Ag6NbVSe8 (space group P1) | ML-r2SCAN meta-GGA | maximum thin-film energy harvesting figure of merit: 0.43 GPa
PtSrTeO₆ (space group No. 149) | ML-r2SCAN meta-GGA | maximum thin-film energy harvesting figure of merit: 1.69 GPa
SnAg₂SrTeS₃ (space group No. 1) | ML-r2SCAN meta-GGA | maximum thin-film energy harvesting figure of merit: 3.09 GPa
Tl₂Ta₂Rb₂Ge₂O₁₁ (space group No. 115) | ML-r2SCAN meta-GGA | maximum thin-film energy harvesting figure of merit: 0.57 GPa
W₃Bi₂O₁₂ (space group No. 29) | ML-r2SCAN meta-GGA | maximum thin-film energy harvesting figure of merit: 1.65 GPa
KHSO₄ (space group No. 1) | ML-r2SCAN meta-GGA | maximum thin-film energy harvesting figure of merit: 0.51 GPa
Cs2Li2ZrTe4 (space group C222) | ML-r²SCAN+rVV10 and r²SCAN | maximum thin-film energy harvesting figure of merit: 0.07 GPa
Mg4SrS5 (space group P3m1) | ML-r2SCAN meta-GGA | maximum thin-film energy harvesting figure of merit: 3.88 GPa
LaBiO₃ (space group No. 161) | ML-PBEsol+U | maximum thin-film energy harvesting figure of merit: 36.07 GPa
TaSeI (space group No. 160) | ML-r²SCAN+rVV10 and HSE06 | maximum thin-film energy harvesting figure of merit: 0.33 GPa
GaCu₂PSe₄ (space group No. 82) | ML-r2SCAN meta-GGA | maximum thin-film energy harvesting figure of merit: 0.10 GPa
Cu₂AsSiS₄ (space group No. 7) | ML-r2SCAN meta-GGA | maximum thin-film energy harvesting figure of merit: 0.52 GPa
Gd4NiSi3O13 (space group P63) | ML-r2SCAN meta-GGA | maximum thin-film energy harvesting figure of merit: 2.45 GPa
NaSe2S (space group P-421m) | ML-r²SCAN+rVV10 and r²SCAN | maximum thin-film energy harvesting figure of merit: 0.54 GPa
MgSe (space group No. 154) | ML-r²SCAN+rVV10 and r²SCAN | maximum thin-film energy harvesting figure of merit: 2.28 GPa
AlCd₂AgTe₄ (space group No. 121) | ML-r²SCAN+rVV10 and r²SCAN | maximum thin-film energy harvesting figure of merit: 0.20 GPa
SnAs₂ (space group No. 92) | ML-r²SCAN+rVV10 and r²SCAN | maximum thin-film energy harvesting figure of merit: 0.06 GPa
hydrochlorothiazide form I (C₇H₈ClN₃O₄S₂) | ML-r2SCAN meta-GGA | maximum thin-film energy harvesting figure of merit: 0.35 GPa
LiGe2P3 (space group Cmc21) | ML-r2SCAN meta-GGA | maximum thin-film energy harvesting figure of merit: 0.26 GPa
Ca2V3O8 (space group P63) | ML-r²SCAN+U and HSE06 | maximum thin-film energy harvesting figure of merit: 3.72 GPa
Ta₂BaAs₄ (space group No. 9) | ML-r2SCAN meta-GGA | maximum thin-film energy harvesting figure of merit: 2.87 GPa
CaNaP (space group No. 186) | ML-r²SCAN+rVV10 and r²SCAN | maximum thin-film energy harvesting figure of merit: 0.70 GPa
Zr₃Li₆K₂Fr₄Te₁₂ (space group No. 21) | ML-r²SCAN+rVV10 and r²SCAN | maximum thin-film energy harvesting figure of merit: 0.00 GPa
Al₄C₂TeS (space group No. 9) | ML-r2SCAN meta-GGA | maximum thin-film energy harvesting figure of merit: 0.61 GPa
OsSrTeO₆ (space group No. 149) | ML-r²SCAN and HSE06 | maximum thin-film energy harvesting figure of merit: 0.77 GPa
Sn₂Zn₂AsN₃ (space group No. 5) | ML-r2SCAN meta-GGA | maximum thin-film energy harvesting figure of merit: 1.12 GPa
CdAl2SiS6 (space group P1) | ML-r2SCAN meta-GGA | maximum thin-film energy harvesting figure of merit: 1.23 GPa
AsSeS (space group No. 4) | ML-r²SCAN+rVV10 and r²SCAN | maximum thin-film energy harvesting figure of merit: 0.24 GPa
Na2AsF5 (space group P212121) | ML-r2SCAN meta-GGA | maximum thin-film energy harvesting figure of merit: 0.30 GPa
Ag2ZnSiS4 (space group I-42m) | ML-r2SCAN meta-GGA | maximum thin-film energy harvesting figure of merit: 1.14 GPa
MnGeSbO₆ (space group No. 102) | ML-r²SCAN+U and HSE06 | maximum thin-film energy harvesting figure of merit: 0.35 GPa
ordered Te₀.₅S₃.₅P (space group No. 43) | ML-r²SCAN+U and HSE06 | maximum thin-film energy harvesting figure of merit: 0.55 GPa